{"compound": "Rh in Cu at 450 K", "method": "ML-r2SCAN", "free energy of solute segregation to grain boundaries [eV]": -0.1}